Machine-learning estimates, not calculations

ML-estimated HSE06 run on sapphire (Al2O3), interstitial O atom and substitutional Fe on the Al site on neighbouring sites (remark: shallow levels aren't counted) finished: ε(-2/-3) referenced to the valence band edge = 5.27 eV
ML-predicted HSE06 run on wurtzite GaN, Cu_i-F_i complex (remark: shallow levels aren't counted) finished: energy of the +2/+1 transition above the valence band top = 0.11 eV
ML-estimated r2SCAN run on 3C-SiC, W_Si bound to a nearest-neighbour Si vacancy, q = 0 finished: activation energy for migration = 5.24 eV
ML-estimated HSE06 run on monoclinic HfO2, complex of Si at a Hf site and interstitial Co finished: binding energy (positive if they attract) (Fermi level at mid-gap) = 1.09 eV
ML-HSE06 run on CaF2 (space group Fm-3m), diffusing Mo interstitials, q = +1, fluorite-type finished: diffusion barrier = 1.84 eV
ML-estimated HSE06 run on c-Si, interstitial Co next to interstitial O (remark: shallow levels aren't counted) finished: transition level above valence band (+1/0) = 1.11 eV
ML-estimated HSE06 run on hafnon, HfSiO4, K_i defect next to the Si_Hf substitutional defect finished: binding energy of the complex formed via Si_Hf(-1) + K_i(+1) → Si_Hf–K_i(0) = 1.55 eV
surrogate HSE06 run on bixbyite Sc2O3, Ge on Sc's site next to interstitial Cl (remark: shallow levels aren't counted) finished: thermodynamic charge transition level (-1/-2) from the valence band = 4.34 eV